# ML-estimated C_11 of Nb₀.₄₈Ta₀.₅₂Se₂ (P6₃/mmc, No. 194): 140 GPa